Rough figures, taken from calculations and perturbed at random

crystal	system	method	remark	-1/-2 thermodynamic level below the CBM [eV]
low quartz (SiO2)	Sn on Si's site next to a vacancy of O	approximate HSE06	the host may rearrange around Sn_Si–v_O(-2)	0.53